Values estimated by a neural network for possibly hypothetical materials.

crystal & method & remark & predicted Tauc bandgap E$_{g}$ [eV] \\
\hline
a-Nb$_{0.37}$Ti$_{0.35}$Hf$_{0.22}$Si$_{0.06}$O$_{2.185}$ & ML-r²SCAN with HSE06's shift & a learned potential made the glass; this method failed a lab check & 4.2 \\
a-La$_{0.68}$Al$_{0.32}$O$_{1.5}$ & ML-r²SCAN with HSE06's shift & a learned potential made the glass; this method failed a lab check & 5.3 \\
a-Ta$_{0.67}$Ba$_{0.23}$Nb$_{0.1}$O$_{2.155}$ & ML-r²SCAN with HSE06's shift & a learned potential made the glass; this method failed a lab check & 4.7 \\
a-Si$_{0.32}$Al$_{0.28}$Na$_{0.22}$Zr$_{0.18}$O$_{x}$N$_{y}$ (N/(N+O) = 0.5) & ML-r²SCAN with HSE06's shift & a learned potential made the glass; this method failed a lab check & 3.8 \\
a-Ta$_{0.83}$Si$_{0.17}$O$_{x}$N$_{y}$ (N/(N+O) = 0.41) & ML-r²SCAN with HSE06's shift & a learned potential made the glass; this method failed a lab check & 3.4 \\
a-Pb$_{0.53}$Ga$_{0.24}$Zr$_{0.14}$Ti$_{0.09}$O$_{1.35}$ & ML-r²SCAN with HSE06's shift & a learned potential made the glass; this method failed a lab check & 3.1 \\
a-Hf$_{0.69}$B$_{0.29}$Al$_{0.02}$O$_{1.845}$ & ML-r²SCAN with HSE06's shift & a learned potential made the glass; this method failed a lab check & 5.7 \\
a-Sr$_{0.57}$Al$_{0.27}$Ge$_{0.16}$O$_{1.295}$ & ML-r²SCAN with HSE06's shift & a learned potential made the glass; this method failed a lab check & 4.6 \\
amorphous Si68Zr32 oxynitride with 44% N & ML-r²SCAN with HSE06's shift & a learned potential made the glass; this method failed a lab check & 3.8 \\
a-B$_{0.84}$Ta$_{0.16}$O$_{1.66}$ & ML-r²SCAN with HSE06's shift & a learned potential made the glass; this method failed a lab check & 5.5 \\
a-Ta$_{0.71}$Nb$_{0.17}$Si$_{0.07}$La$_{0.05}$O$_{2.415}$ & ML-r²SCAN with HSE06's shift & a learned potential made the glass; this method failed a lab check & 4.5 \\
a-Si$_{0.72}$Pb$_{0.2}$Zr$_{0.08}$O$_{1.8}$ & ML-r²SCAN with HSE06's shift & a learned potential made the glass; this method failed a lab check & 5.0 \\
a-As$_{6}$Se$_{47}$Te$_{47}$ & ML-r²SCAN with HSE06's shift & a learned potential made the glass; this method failed a lab check & 0.7 \\
a-As$_{16}$S$_{2}$Se$_{62}$Te$_{20}$ & ML-r²SCAN with HSE06's shift & a learned potential made the glass; this method failed a lab check & 1.1 \\
a-Ga$_{8}$Ge$_{45}$Sb$_{25}$Se$_{22}$ & ML-r²SCAN with HSE06's shift & a learned potential made the glass; this method failed a lab check & 0.4 \\
amorphous Al46Y24Hf17Si13 oxide & ML-r²SCAN with HSE06's shift & a learned potential made the glass; this method failed a lab check & 6.0 \\
amorphous Y67Ta26Ba7 oxide & ML-r²SCAN with HSE06's shift & a learned potential made the glass; this method failed a lab check & 5.1 \\
amorphous Si57Hf43 oxide & ML-r²SCAN with HSE06's shift & a learned potential made the glass; this method failed a lab check & 6.1 \\
a-Al$_{0.43}$Si$_{0.32}$Mg$_{0.13}$Sr$_{0.12}$O$_{1.535}$ & ML-r²SCAN with HSE06's shift & a learned potential made the glass; this method failed a lab check & 5.9 \\
a-Si$_{0.46}$Li$_{0.3}$Sr$_{0.24}$O$_{1.31}$ & ML-r²SCAN with HSE06's shift & a learned potential made the glass; this method failed a lab check & 6.1 \\
a-Ca$_{0.61}$Ti$_{0.39}$O$_{1.39}$ & ML-r²SCAN with HSE06's shift & a learned potential made the glass; this method failed a lab check & 4.8 \\
a-Ge$_{27}$S$_{33}$Si$_{40}$ & ML-r²SCAN with HSE06's shift & a learned potential made the glass; this method failed a lab check & 1.2 \\
a-Mg$_{0.89}$Ge$_{0.11}$O$_{1.11}$ & ML-r²SCAN with HSE06's shift & a learned potential made the glass; this method failed a lab check & 4.1 \\
a-In$_{9}$Se$_{17}$Ta$_{55}$Te$_{19}$ & ML-r²SCAN with HSE06's shift & a learned potential made the glass; this method failed a lab check & 2.0 \\
a-Si$_{0.69}$B$_{0.31}$O$_{x}$N$_{y}$ (N/(N+O) = 0.37) & ML-r²SCAN with HSE06's shift & a learned potential made the glass; this method failed a lab check & 5.3 \\
a-P$_{2}$Se$_{41}$Te$_{57}$ & ML-r²SCAN with HSE06's shift & a learned potential made the glass; this method failed a lab check & 0.6 \\
a-Ta$_{0.58}$Zn$_{0.42}$O$_{1.87}$ & ML-r²SCAN with HSE06's shift & a learned potential made the glass; this method failed a lab check & 4.7 \\
a-As$_{34}$Sb$_{27}$Te$_{39}$ & ML-r²SCAN with HSE06's shift & a learned potential made the glass; this method failed a lab check & 0.6 \\
As$_{21}$Ba$_{79}$ metallic glass & ML-r²SCAN with HSE06's shift & a learned potential made the glass; this method failed a lab check & 1.9 \\
amorphous La47Y28Al25 oxide & ML-r²SCAN with HSE06's shift & a learned potential made the glass; this method failed a lab check & 5.4 \\
a-In$_{11}$Se$_{81}$Si$_{8}$ & ML-r²SCAN with HSE06's shift & a learned potential made the glass; this method failed a lab check & 1.4 \\
amorphous Ru49B39Al12 oxide & ML-r²SCAN with HSE06's shift & a learned potential made the glass; this method failed a lab check & 3.6 \\